Machine-learning estimates for materials that may not exist (not calculations):

ML-r²SCAN with HSE06 band edges run on PtTe2 on InAs(001) (remark: this method failed a lab check) finished: electron barrier = -0.26 eV
ML-DFT (r2SCAN) run on a-SiO2/a-HfO2 interface with Eu–Rb oxide interlayer (cation ratio 50:50) (remark: a learned potential made the glass; this method failed a lab check; the HfO2 is largely crystalline) finished: threshold shift = -1.302 V